{"compound": "Co1 Mg1 O6 Sm1 Sn1", "space_group": "Pc, #7", "method": "ML-r2SCAN+U and HSE06", "maximum longitudinal piezoelectric modulus e [C m⁻²]": 0.75}
{"compound": "Ge1 Rh2 Zr1", "space_group": "Fm3̄m, #225", "method": "ML-DFT-r2SCAN", "remark": "probably metallic, and in good metals electrons carry most of the heat", "κL,min [W/mK]": 0.633}
{"compound": "As15 In10 Ir3 Rh2 Ru20", "space_group": "P6̄, #174", "method": "ML-DFT-r2SCAN", "longitudinal sound velocity [km s⁻¹]": 5.31}
{"compound": "stannite Ag₂CdSnS₄", "method": "ML-DFT-r2SCAN", "me* along c [m_0]": 0.140}
{"compound": "H2 N2 O4 Si3", "space_group": "I4̄2m, #121", "method": "ML-DFT-r2SCAN", "bandgap (r2SCAN, SOC not included) [eV]": 5.44}
{"compound": "Ag1 Al1 Sc6", "space_group": "Cm, #8", "method": "ML-DFT-r2SCAN", "magnetic moment per atom [Bohr magnetons per atom]": 0.008}
{"compound": "Al1 Ni4", "space_group": "I4/m, #87", "method": "ML-DFT-r2SCAN", "logarithmic volume derivative of the magnetic moment": 1.80}
{"compound": "Co1 Fe1 Mg2 O6", "space_group": "Ia3̄, #206", "method": "ML-DFT-r2SCAN", "highest magnetic moment on any atom [μB]": 3.27}
{"compound": "Al1 Mn1 Ni1 Sc1", "space_group": "Pmmm, #47", "method": "ML-DFT-r2SCAN", "real part of the dielectric function at 633 nm": -0.4}
{"compound": "Al3 O6 V1", "space_group": "P2, #3", "method": "ML-DFT-r2SCAN", "magnetic moment per atom [Bohr magnetons per atom]": 0.001}
{"compound": "magnesium silicofluoride", "space_group": "R3̄, #148", "method": "ML-DFT-r2SCAN", "Debye characteristic temperature from the first moment of the phonon spectrum [K]": 753}
{"compound": "Mo1 Ti6 Zn3", "space_group": "P2₁/m, #11", "method": "ML-DFT-r2SCAN", "largest magnetic moment from the spin density integrated over an atomic sphere [μB]": 0.81}
{"compound": "As1 La3 O3", "space_group": "C2/m, #12", "method": "ML-r2SCAN+SOC", "k-linear conduction-band spin-splitting coefficient [eV Å]": 0.0000}
{"compound": "Bi1 O6 Ta1 Zr1", "space_group": "P3̄1c, #163", "method": "ML-DFT-r2SCAN", "band-gap shift per unit pressure [meV/GPa]": -30}
{"compound": "Sr3CaSe4", "space_group": "P4/mmm", "system": "at 300 K", "method": "ML-r2SCAN+rVV10", "thermal diffusivity α (lattice only) [mm²/s]": 7.0}
{"compound": "K2 La1 O10 Sb3 (211)", "space_group": "P23, #195", "method": "ML-r2SCAN+U", "average surface stress (fxx + fyy)/2 (positive in tension) [N/m]": -0.08}